Machine-learning estimates, not calculations

ZrNi3 (0001) (P63/mmc) grown on RuB2 (100) (Pmmn); surrogate r²SCAN+rVV10; work of separation: 4.52 J/m²
P6/mmm YbSi2(11-21) on P63/mmc Ru(10-11); surrogate r²SCAN+rVV10; work of separation: 4.54 J/m²
TaVO5 (010) (Pnma) grown on InN (0001)A (P63mc); surrogate r²SCAN+rVV10; work of separation: 1.8 J/m²
Na2Te (110) (Fm-3m) grown on GeTe (110) (Fm-3m); surrogate r²SCAN+rVV10; work of separation: 0.39 J/m²
Y2BiO2 (101) (I4/mmm) grown on Tm (0001) (P63/mmc); surrogate r²SCAN+rVV10; work of separation: 2.28 J/m²
P21212 Pd7Se4(110) on Pnma BaCO3(001); surrogate r²SCAN+rVV10 (remark: this method failed a lab check: work of separation); work of separation: 0.71 J/m²
R-3m B(11-20) on Pnma SrCO3(101); surrogate r²SCAN+rVV10; work of separation: 0.78 J/m²
ZnIn2Se4 (100) (I-4) grown on AlAs (110) (F-43m); surrogate r²SCAN+rVV10; work of separation: 0.6 J/m²
SiO2 (110) (rutile structure)/Cd (0001) interface; surrogate r²SCAN+rVV10 (remark: this method failed a lab check: a work of adhesion's change between two substrates); work of separation: 0.55 J/m²
AuSn (10-11) (P63/mmc) grown on PrOI (001) (P4/nmm); surrogate r²SCAN+rVV10 (remark: this method failed a lab check: work of separation); work of separation: 0.32 J/m²
P-4m2 CdZnTe2(100) [zincblende (110)] on Fm-3m KBr(110); surrogate r²SCAN+rVV10; work of separation: 0.48 J/m²
Pm-3m VTc(110) on I4/mmm TiGa3(112); surrogate r²SCAN+rVV10; work of separation: 4.32 J/m²
PbO (100) (Pbcm) grown on Al2O3 (100) (C2/m); surrogate r²SCAN+rVV10; work of separation: 0.4 J/m²
Ru7B3 (11-20) (P63mc) grown on ScPt (110) (Pm-3m); surrogate r²SCAN+rVV10; work of separation: 3.92 J/m²
ScAs (100) (Fm-3m) grown on Ti2AlC (0001) (P63/mmc); surrogate r²SCAN+rVV10; work of separation: 3.22 J/m²
Ga2O3 (01-12) (R-3c) grown on RuAl2 (101) (Fddd); surrogate r²SCAN+rVV10; work of separation: 2.09 J/m²
P-4m2 AlInAs2(112) [zincblende (110)] on R-3m KSmS2(10-14); surrogate r²SCAN+rVV10; work of separation: 0.59 J/m²
RuSb2 (110) (Pnnm) grown on AgCl (110) (Fm-3m); surrogate r²SCAN+rVV10; work of separation: 0.88 J/m²
O-terminated PtCoO2 (0001) (delafossite structure)/AgMg (110) interface; surrogate r²SCAN+rVV10 (remark: this method has passed no lab check, and failed one on pairs that react); work of separation: 3.86 J/m²
CuI (110) (F-43m) grown on AgInSe2 (110) (I-42d); surrogate r²SCAN+rVV10; work of separation: 0.67 J/m²
Pm-3m BaNbO3(111) on P41212 TeO2(101); surrogate r²SCAN+rVV10 (remark: this method failed a lab check: work of separation); work of separation: 3.09 J/m²
PdCoO2 (01-12) (R-3m) grown on KCl (110) (Fm-3m); surrogate r²SCAN+rVV10 (remark: this method failed a lab check: work of separation); work of separation: 0.76 J/m²
Zn (0001) (P63/mmc) grown on LaN (100) (Fm-3m); surrogate r²SCAN+rVV10 (remark: this method failed a lab check: work of separation); work of separation: 1.25 J/m²
SmRh (111) (Pm-3m) grown on AlSb (111)B (F-43m); surrogate r²SCAN+rVV10 (remark: this method failed a lab check: work of separation); work of separation: 2.52 J/m²
P-6m2 GaSe(0001) on Pm-3m RbHgF3(100); surrogate r²SCAN+rVV10; work of separation: 0.38 J/m²
I4/mcm Ta2Ni(110) on Fm-3m CoSi2(111); surrogate r²SCAN+rVV10; work of separation: 4.54 J/m²
ThN (100) (Fm-3m) grown on Cu2CdGeTe4 (110) (I-42m); surrogate r²SCAN+rVV10 (remark: this method failed a lab check: work of separation); work of separation: 1.87 J/m²
P63/mmc Hf(10-10) on Fm-3m VH2(110); surrogate r²SCAN+rVV10; work of separation: 3.47 J/m²
Y2BiO2 (101) (I4/mmm) grown on MoP (10-11) (P-6m2); surrogate r²SCAN+rVV10; work of separation: 1.66 J/m²
Al (100) (Fm-3m) grown on Nb4AlC3 (0001) (P63/mmc); surrogate r²SCAN+rVV10; work of separation: 4.06 J/m²
PdGe (101) (Pnma) grown on TaAs2 (20-1) (C2/m); surrogate r²SCAN+rVV10; work of separation: 1.95 J/m²
ZnF2 (110) (rutile structure)/Co (0001) interface; surrogate r²SCAN+rVV10 (remark: this method failed a lab check: a work of adhesion's change between two substrates); work of separation: 0.73 J/m²